Machine-learning estimates, not calculations

We ran surrogate HSE06 on Re_Hf–Mg_Hf in ferroelectric orthorhombic HfO₂ (remark: shallow levels aren't counted) and found that its (+1/0) charge transition level above the VBM is 2.64 eV.